Rough figures, taken from calculations and perturbed at random.

For the top of the highest hop in which the guest moves of V_{B}-mediated Sn_{B} diffusion in BAs (F-43m, zinc-blende, charge state -2) (remark: The r2SCAN search in 216 sites also met a path whose top is at only about 3.6 eV), approximate r2SCAN yields about 1.5 eV.
Q: What is the approximate HSE06 binding energy (positive if they attract) (between neutral defects) for the complex formed by Be on the B site and Be on the B site in cubic BN (remark: a level of Be_B–Be_B(0) may be missing)? A: 0.88 eV.
The binding energy (positive if they attract) (O_i(-2) + O_i(0) → O_i–O_i(-2)) for interstitial O next to interstitial O in monoclinic HfO2 (P21/c), according to approximate HSE06, is about -0.2 eV.
For a system consisting of F in the Co matrix (T = 700 K), the approximate r2SCAN segregation energy at the deepest site is -1.77 eV.
Result for Pt diffusing interstitially in SiC (P63mc, 4H, charge state +2), approximate HSE06 level, migration barrier (within the (0 0 1) plane): 2.16 eV.
If you need the migration barrier (along [1 0 0]) for H diffusing interstitially in HfO2 (Pca21, polar orthorhombic, charge state -1), approximate r2SCAN gives about 0.4 eV.
According to approximate HSE06, the binding energy (positive if they attract) (between neutral defects) for the complex formed by Sc on the Hf site and Mg on the Hf site in monoclinic HfO2 (P21/c) equals 0.24 eV.
Approximate r2SCAN predicts the segregation energy (from the interior of GaAs) for the AlAs/GaAs(001) heterostructure with an interfacial As atom replaced by Se (at a coverage of 1.56 × 10¹⁴ atoms cm⁻²) to be about -0.14 eV.
For PtO2 on SnSe2 (remark: this method failed a lab check: barrier for holes), the hole barrier from the lower sheet into the upper expected from approximate r2SCAN+rVV10 with HSE06 band edges is 1.2 eV.
If you need the work of separation for the Rh(111)–andalusite-type Al2SiO5(101) interface (remark: this method failed a lab check: a work of adhesion's change between two substrates), approximate r2SCAN+rVV10 gives 0.93 J/m².
